ML-r2SCAN+rVV10 gives Ca6As2PS [P21/c] a predicted band gap Eg of 0.00 eV.